Estimates, from a fitted model

# ML-estimated compression modulus [GPa]; ML-estimated linear expansion coefficient [10⁻⁶ K⁻¹]; ML-estimated Young modulus [GPa]
Ge5Se4S, 37.4, 14.3, 48.4
Cs2YAgF6 [#225], 44.5, 20.7, 45.2
As0.02Bi1.98S3, 36.7, 16.4, 48.3
Mn6BiO12, 163, 8.3, 176
Pt5.71Rh0.29, 286, 8.9, 167
Cr5SiAu2 [#140], 155, 13.3, 180
BaV2IrO8, 63, 7.5, 80
Ca0.13Pb0.87CrO3, 88, 10.3, 121
Zn2Os2S7, 78, 9.1, 104
Zn3Al2(SiO4)3, 179, 6.3, 227
Zr0.9Y0.1O1.926, 183, 9.0, 215
Ti5SiC2, 166, 9.1, 293
MnIrP, 186, 11.1, 213
K1.94Cs0.06SeBr6, 16.4, 39.7, 19.9
Ta0.3W0.7Si, 239, 7.0, 365
VSi2Ag5Te2S13, 26.4, 14.8, 29.7
SrAl2Pt2O7 [#139], 143, 7.5, 172
TbTm6AlO12, 158, 8.2, 188
TaAlCo2N4, 210, 7.4, 239
Y2Cu3As6S21, 31.6, 13.3, 42.0
CeN6, 39.8, 20.1, 49.4
Si2Ru, 199, 7.2, 274
MnCdGa2Sb2Te8, 29.9, 12.6, 39.6
TiCBr, 35.6, 16.0, 62
Eu3Co3SeO9, 147, 9.1, 150
FeCo2B, 234, 9.2, 261
BaNa3NO3F4, 35.9, 31.1, 41.8
ZrBr2.907Cl0.323 [#193], 15.3, 27.8, 22.7
Be0.11Zn0.89Te, 53, 8.6, 64
Ho2O2(SeO4), 144, 9.3, 153
HfTe, 107, 9.5, 158
Zn0.9Be0.1Te, 53, 8.6, 64